Machine-learning estimates, not calculations

m-HfO2, (V_{Hf}–Ag_{Hf}) defect complex
functional: ML-HSE
binding energy (positive if they attract) (Ag_Hf(-2) + v_Hf(-4) → Ag_Hf–v_Hf(-6)): -0.66 eV